Estimated by a model fitted to DFT

Pd(111) bonded to B-terminated NbB2(0001)
functional: ML-r2SCAN+rVV10
remark: this method has passed no lab check, and failed one on pairs that react
work of separation: 4.22 J/m²

CaHI(001) [P4/nmm]/Ga2AsP(100) [P-4m2] [zincblende (110)] interface
functional: ML-r2SCAN+rVV10
work of separation: 0.18 J/m²

I41/a NbO2(100) on R-3m CuInO2(01-12)
functional: ML-r2SCAN+rVV10
work of separation: 1.1 J/m²

RuB2(100) [Pmmn]/CuBSe2(103) [I-42d] interface
functional: ML-r2SCAN+rVV10
remark: this method failed a lab check: work of separation
work of separation: 1.53 J/m²

MoB(001) [I4_1/amd]/LiBr(110) [Fm-3m] interface
functional: ML-r2SCAN+rVV10
remark: this method failed a lab check: work of separation
work of separation: 0.46 J/m²

P6/mmm YGa2(10-11) on Im-3m Nb(111)
functional: ML-r2SCAN+rVV10
work of separation: 3.06 J/m²

Mo3Si(100) [Pm-3n]/BaTe2(101) [I4/mcm] interface
functional: ML-r2SCAN+rVV10
remark: this method failed a lab check: work of separation
work of separation: 2.32 J/m²

Nb3Sn(100) [Pm-3n]/LuN(100) [Fm-3m] interface
functional: ML-r2SCAN+rVV10
remark: this method failed a lab check: work of separation
work of separation: 2.1 J/m²

AlAs(110) [F-43m]/CdGeAs2(100) [I-42d] interface
functional: ML-r2SCAN+rVV10
work of separation: 0.92 J/m²

Pmc21 AlGaN2(010) [wurtzite (10-10)] on F-43m SiC(111)B
functional: ML-r2SCAN+rVV10
work of separation: 3.03 J/m²

TiSe(10-10) [P6_3/mmc]/LaPb3(100) [Pm-3m] interface
functional: ML-r2SCAN+rVV10
work of separation: 1.04 J/m²

V2AlC(0001) [P6_3/mmc]/WC(10-10) [P-6m2] interface
functional: ML-r2SCAN+rVV10
work of separation: 6.39 J/m²